Task: estimate the ML-HSE06 result for MoCuO₃I₂ (#2).
Answer: optical permittivity ε_opt 6.71

Task: estimate the ML-HSE06 result for C₁₄H₂₄Br₁₂MnN₈Ta₆ (#225).
Answer: optical permittivity ε_opt 3.41